At the ML-r2SCAN+rVV10 with HSE06 band edges level, Fm-3m Au(111) on R-3c TeO3(12-32) (remark: this method failed a lab check) shows an Ec − EF at the interface of 0.15 eV.
According to ML-HSE06, the (011) surface of Rb2NaNb3O9 in Pnma (from the bulk band edges) has an E_vac − E_VBM of 6.75 eV.
At the ML-r2SCAN with HSE06 band edges level, a La2Ni3 contact to AlAs(001) (remark: this method failed a lab check) shows an Ec − EF at the interface of 0.48 eV.
At the ML model of a dielectric-dependent hybrid + SOC level, the Ba0.5Pb0.5Hf0.5Ti0.5O3/NaSbO3 interface on BaSnO3(001) (remark: this method failed a lab check) shows a conduction band lineup (second layer measured from the first layer) of -2.17 eV.
At the ML-r2SCAN level, the (0001) surface plane of SrPdGaSn in #160 shows a work function Φ of 2.16 eV.
According to ML-HSE06 + SOC, the In0.1875Ga0.8125As0.625Sb0.375/In0.4375Al0.5625As0.1875P0.8125 interface on InP(001) (remark: this method failed a lab check) has a valence band lineup (first layer measured from the second layer) of 0.86 eV.
At the ML-r2SCAN+rVV10 level, amorphous Ba49Ta38Au13 oxide (remark: a learned potential made the glass) shows a mass density ρm of 6.70 g/cm³.
According to ML-r2SCAN, the (100) surface plane of Co2TiPb in #225 has a work function Φ of 4.00 eV.
At the ML-r2SCAN level, NaNpF6 in #225 shows a G-modulus of 12.0 GPa.
According to ML-r2SCAN+rVV10 with HSE06 band edges, single-layer ZrS2 on an Ir(100) electrode (remark: this method failed a lab check) has an Ec − EF at the interface of 0.75 eV.
According to ML-r2SCAN, the (110) surface plane of MgSr2(PO4)2 in #14 has an E_vac − E_VBM of 5.88 eV.
At the ML-r2SCAN level, sodium hexafluorohafnate(IV) (Na2HfF6) in #164 (remark: without LO-TO splitting) shows a top zone-centre optical mode of 583 cm^-1.
At the ML-r2SCAN+rVV10 level, the Re(0001)/B-ended Mo2B(001) interface (remark: this method failed a lab check) shows a work of separation of 5.27 J/m².
At the ML-r2SCAN level, Li3DySb2 in #164 shows a G-modulus of 37.6 GPa.
At the ML-r2SCAN+rVV10 with HSE06 band edges level, NaI(100) on top of CaO(100) shows a valence band lineup (film measured from the substrate) of -0.29 eV.
According to an ML model of a dielectric-dependent hybrid + SOC, the β-Al1.5In0.25Ga0.25O3/β-AlGaO3 interface on β-Al0.5Ga1.5O3(010) (remark: this method failed a lab check) has a valence band lineup (first layer measured from the second layer) of -0.19 eV.
According to ML-r2SCAN with HSE06's shift, glassy barium lanthanum hafnium oxynitride (La/(Ba+La+Hf) = 0.36, Hf/(Ba+La+Hf) = 0.23, N/(N+O) = 0.13) (remark: a learned potential made the glass; this method failed a lab check) has a predicted Eg (Tauc) of 3.43 eV.
At the ML model of a learned potential level, glassy Si0.24As0.1Se0.44S0.22 shows a ρ_mass of 2.86 g/cm³.
According to ML-r2SCAN+rVV10, Fr2Pd3Te4 in #71 has a G-modulus of 9.7 GPa.
At the ML-r2SCAN level, Zr4Mn6Te2H2C5 in #115 shows a formation energy per atom of -0.45 eV atom⁻¹.
According to ML-r2SCAN+rVV10, the (100) surface plane of BiThO in #129 has a work function Φ of 3.24 eV.
According to ML-r2SCAN, the (100) surface plane of Mg2Be4S3O3 in #120 has an E_vac − E_VBM of 5.96 eV.
According to an ML model of a learned potential, glassy Ti0.37Y0.33Si0.3O1.84 has a ρ_mass of 4.04 g/cm³.
At the ML-r2SCAN+rVV10 level, Rb6C32Te9 in #25 shows a G-modulus of 38.2 GPa.
At the ML-r2SCAN+rVV10 with HSE06 band edges level, TiSi2(010) (Cmcm) on an Ag2SiO3(001) substrate (remark: this method failed a lab check) shows an Ec − EF at the interface of 0.28 eV.
According to ML-r2SCAN+rVV10, single-layer ZrNCl on an Ag(111) electrode has an unrelaxed interfacial cleavage energy of 0.42 J/m².
At the ML-r2SCAN+rVV10 level, the (001) surface plane of K2CaB3CAl2 in #5 shows a surface formation energy of 0.20 J/m².
According to ML-r2SCAN+rVV10 with HSE06 band edges, Fm-3m KF(100) on R-3m Ba3Nb2O8(0001) has a valence band lineup (film measured from the substrate) of -1.92 eV.
According to ML-r2SCAN, the (110) surface plane of MnCoRhGa in #216 has a work function Φ of 4.61 eV.
At the ML-r2SCAN level, the (110) surface plane of Ba4SrO4 in #87 shows a work function Φ of 2.39 eV.
At the ML model of a learned potential level, glassy Ge0.07Sb0.13Se0.8 shows a ρ_mass of 4.48 g/cm³.
According to an ML model of a dielectric-dependent hybrid + SOC, the β-(Al0.25Ga0.75)2O3/β-Al1.25In0.5Ga0.25O3 interface on β-Ga2O3(001) (remark: this method failed a lab check) has a conduction band lineup (second layer measured from the first layer) of 0.07 eV.